| Formula | Symmetry | Case | Functional | Remark | Result |
|---|---|---|---|---|---|
| CaAg3S3 | R-3 | - | ML-r2SCAN | - | universal anisotropy index 0.6 |
| Rh$_{7}$Zr | I4/mmm | - | ML-r2SCAN | - | elastic constant (C12) 177 GPa |
| Tb(HTiS₂)₃ | R3m, rhombohedral | - | ML-r2SCAN shifted to the HSE06 gap | - | refractive index at long wavelengths 3.1 |
| Ga3Zn7 | C2/m | - | ML-r2SCAN | - | interband ε2 (1.25 eV) 32 |
| Ba3Ir4Zn2In2 | P-3m1 | - | ML-r2SCAN | - | states at Fermi level 0.41 per eV per atom |
| O$_{3}$ScSr$_{2}$ | I4mm | - | ML-r2SCAN | - | sunlight absorbed by an opaque piece 71 % |
| LaV4CuSb2 | R-3m | - | ML-r2SCAN | - | states at Fermi level 0.50 per eV per atom |
| Sr4Mg3In | P4/mmm | - | ML-r2SCAN | - | mean sound speed 2.4 km/s |
| ordered Mg$_{0.75}$Zn$_{0.25}$S | P-43m | N$_{\mathrm{S}}$, growth conditions giving the lowest defect formation energy | ML-r2SCAN with HSE06 band edges | further charges may be stable | formation energy with Fermi level at valence band top (charge -1) 4.1 eV |
| BF$_{5}$Ni | Pnma | - | ML-r2SCAN+U | - | distance to the next valence band of its spin 0.00 eV |
| Au$_{9}$CoCuGe$_{9}$Mg$_{4}$ | P6$_{3}$22 | - | ML-r2SCAN | - | interband ε2 (5 eV) 5.9 |
| Hf$_{5}$P$_{10}$U$_{4}$ | C2/m | - | ML-r2SCAN | - | size of the spin polarisation at Fermi level 1 % |
| AuGeSn$_{5}$ | R3m | - | ML-r2SCAN | - | width of hyperbolic range 0.00 eV |
| Si$_{9}$Ti$_{2}$Tl$_{3}$Zr$_{4}$ | Pmmn | - | ML-r2SCAN | - | net magnetic moment 0.00 μB per atom |
| Mo(111)/cubic C(111) | - | - | ML-r2SCAN+rVV10 | - | shortest distance across 2.1 Å |
| CuO$_{5}$Zr$_{3}$ | I-4m2 | - | ML-r2SCAN | - | elastic constant (C11) 331 GPa |